Within ML-r2SCAN, a neutral vacancy on the Rh sublattice (V_Rh) in Pt3Rh2Ta2Ca2 [F-43m] (Rh-rich chemical potentials) is found to have a defect formation enthalpy ΔHf of 1.56 eV.
Within ML-r2SCAN, a neutral vacancy on the Ni sublattice (V_Ni) in NiO2 [C2/c] (Ni-rich chemical potentials) is found to have a defect formation enthalpy ΔHf of 5.74 eV.
Within ML-r2SCAN, a neutral vacancy on the Sb sublattice (V_Sb) in Mn3Sm2Sb4S12 [P-1] (Sb-rich chemical potentials) is found to have a defect formation enthalpy ΔHf of 1.36 eV.
A neutral vacancy on the O sublattice (V_O) in Ti8SrBa7O24 [I4mm] (O-rich chemical potentials) was studied in ML-r2SCAN, where its defect formation enthalpy ΔHf equals 5.12 eV.